Calculated results with some random noise added

zinc-blende GeSi, H interstitial defect next to substitutional P on the Ge site, chemically ordered alloy | approximate HSE06 | binding energy (positive if they attract) (P_Ge(+1) + H_i(-1) → P_Ge–H_i(0)): 0.95 eV
zinc-blende AsGa (space group F-43m, no. 216), Li interstitial defect next to a Ga antisite on the As site | approximate HSE06 | binding energy (positive if they attract) (Fermi level at the conduction band's bottom): 0.8 eV